Output of a DFT surrogate.

Task: estimate the ML-r2SCAN meta-GGA result for rhombohedral GaN2Zn (R-3m).
Answer: resistivity at 300 K 34.1 μΩ cm

Q: What does ML-PBEsol with spin–orbit coupling give for orthorhombic Cu2Nb (Cmcm)?
A: The resistivity at 300 K is 17.6 μΩ cm.

Q: What does ML-GGA-PBEsol give for tetragonal Ce5Fe4Ga11La (I4/mmm)?
A: The resistivity at 300 K is 143 μΩ cm.

Task: estimate the ML-PBEsol with spin–orbit coupling result for orthorhombic InLi2SnTa3 (Pmm2).
Answer: resistivity at 300 K 58 μΩ cm